Machine-learning estimates, not calculations

Q: What does estimated r²SCAN+rVV10 give for the Al (111) (Fm-3m)/CuI (0001)B (P6_3mc) interface (remark: this method failed a lab check: work of separation)?
A: The work of separation is 0.25 J/m².

Q: What does estimated r²SCAN+rVV10 give for the Ni2B (101) (I4/mcm)/BaO (100) (Fm-3m) interface (remark: this method failed a lab check: work of separation)?
A: The work of separation is 1.44 J/m².

Q: What does estimated r²SCAN+rVV10 give for the ZnRh2O4 (111) (Fd-3m)/SrZnO2 (001) (Pnma) interface?
A: The work of separation is 1.62 J/m².

Task: estimate the estimated r²SCAN+rVV10 result for the LaMg2 (100) (Fd-3m)/Ba2CaWO6 (110) (I4/m) interface (remark: this method failed a lab check: work of separation).
Answer: work of separation 1.97 J/m²